Machine-learning estimates, not calculations

[ML-estimated r2SCAN+rVV10] Al-terminated V2AlC(0001)–Zr(0001) interface (remark: this method has passed no lab check, and failed one on pairs that react): interfacial cleavage energy = 3.5 J m-2
[ML-estimated r2SCAN+rVV10] film of LaPb3(110) [Pm-3m] on PdAs2(110) [Pa-3]: work of separation (WoS) = 1.8 J m-2
[ML-estimated r2SCAN+rVV10] film of Sr(10-10) [P6_3/mmc] on Sr3P2O8(01-12) [R-3m] (remark: this method failed a lab check: work of separation): work of separation (WoS) = 0.9 J m-2
[ML-estimated r2SCAN+rVV10] HfSi(111)–Au(111) interface (remark: this method has passed no lab check, and failed one on pairs that react): interfacial cleavage energy = 2.8 J m-2
[ML-estimated r2SCAN+rVV10] Ca-terminated CaZrO3(010)–Ru(0001) interface (remark: this method failed a lab check: a work of adhesion's change between two substrates): interfacial cleavage energy = 1.2 J m-2
[ML-estimated r2SCAN+rVV10] Imma BaAg2(011) on R-3m PtCoO2(01-12): work of separation (WoS) = 1.6 J m-2
[ML-estimated r2SCAN+rVV10] Fm-3m YH2(111) on C2/m TaTe2(20-1): work of separation (WoS) = 1.4 J m-2
[ML-estimated r2SCAN+rVV10] film of PtGe2(101) [Pnnm] on NiSi(111) [Pnma]: work of separation (WoS) = 2.6 J m-2
[ML-estimated r2SCAN+rVV10] film of NdMg2(111) [Fd-3m] on NbBO4(100) [I4_1/amd] (remark: this method failed a lab check: work of separation): work of separation (WoS) = 2.6 J m-2
[ML-estimated r2SCAN+rVV10] N-terminated Ti3AlN(111)–Sn(100) interface (remark: this method has passed no lab check, and failed one on pairs that react): interfacial cleavage energy = 1.5 J m-2
[ML-estimated r2SCAN+rVV10] film of BaAgSb(10-10) [P6_3/mmc] on ErAuSn(110) [F-43m]: work of separation (WoS) = 1.2 J m-2
[ML-estimated r2SCAN+rVV10] film of Cu15Si4(110) [I-43d] on ZrTe(10-10) [P-6m2]: work of separation (WoS) = 1.2 J m-2
[ML-estimated r2SCAN+rVV10] Fd-3m LuIr2(100) on Cmcm YSi(010): work of separation (WoS) = 3 J m-2
[ML-estimated r2SCAN+rVV10] Al3Sc(111) on OsO2(101) (rutile structure) (remark: this method has passed no lab check, and failed one on pairs that react): interfacial cleavage energy = 3.6 J m-2
[ML-estimated r2SCAN+rVV10] film of SrH2(100) [Pnma] on InSe(0001) [R3m]: work of separation (WoS) = 0.4 J m-2
[ML-estimated r2SCAN+rVV10] film of Tm(10-11) [P6_3/mmc] on CsBr(100) [Pm-3m] (remark: this method failed a lab check: work of separation): work of separation (WoS) = 0.6 J m-2
[ML-estimated r2SCAN+rVV10] film of Li3As(0001) [P6_3/mmc] on Bi2O2Se(101) [I4/mmm]: work of separation (WoS) = 1.1 J m-2
[ML-estimated r2SCAN+rVV10] film of HoTl(111) [Pm-3m] on Li3Sb(111) [Fm-3m] (remark: this method failed a lab check: work of separation): work of separation (WoS) = 1.2 J m-2
[ML-estimated r2SCAN+rVV10] Pm-3m AuZn(110) on Fm-3m Pt(110): work of separation (WoS) = 4 J m-2
[ML-estimated r2SCAN+rVV10] film of LaMg(111) [Pm-3m] on Nd(0001) [P6_3/mmc]: work of separation (WoS) = 1.7 J m-2
[ML-estimated r2SCAN+rVV10] Pa-3 CoS2(100) on I-42m Cu2CdSnTe4(001) (remark: this method failed a lab check: work of separation): work of separation (WoS) = 0.5 J m-2
[ML-estimated r2SCAN+rVV10] film of MgNb2O6(010) [Pbcn] on ZnWO4(010) [P2/c]: work of separation (WoS) = 1.7 J m-2
[ML-estimated r2SCAN+rVV10] film of Hf(10-10) [P6_3/mmc] on ZrH2(112) [I4/mmm]: work of separation (WoS) = 3.7 J m-2
[ML-estimated r2SCAN+rVV10] Pm-3m HoRh(111) on Pm-3m BaSnO3(110) (remark: this method failed a lab check: work of separation): work of separation (WoS) = 2.7 J m-2